ML-HSE06 + spin-orbit coupling predicts that an In0.9375Ga0.0625As0.3125P0.6875/InxAl1−xAs (x = 0.3125) heterostructure on a (001) In0.8125Al0.1875P substrate (remark: this method failed a lab check) has a valence band offset (first layer relative to the second layer) of 0.13 eV.
ML-r²SCAN predicts that the AgBiCSeO6 (40-1) surface (C2/c, no. 15) has an IP of 5.97 eV.
ML-r2SCAN+U predicts that CaZnNiF6 (P4_2nm, no. 102) has a shear elastic modulus of 31.2 GPa.
an ML model of a dielectric-dependent hybrid + spin-orbit coupling gives β-In0.5Ga1.5O3/β-Al1.25In0.5Ga0.25O3 on β-Al0.5Ga1.5O3(−201) (remark: this method failed a lab check) a valence band offset (first layer relative to the second layer) of 0.24 eV.